Learned estimates of DFT results for possibly hypothetical materials

When Mg2SeO in P3m1 is calculated with ML-r2SCAN meta-GGA, the static dielectric constant is 7.5.
When Cr3O9Ra2Sr in Pnma, No. 62 is calculated with ML-r2SCAN+U and PBEsol+U, the static dielectric constant is 27.7.
When NaO4PtRh in Pnma, No. 62 is calculated with ML-r2SCAN meta-GGA, the static dielectric constant is 11.5.
When NbSF6 in R-3 is calculated with ML-r2SCAN+U and HSE06, the static dielectric constant is 6.7.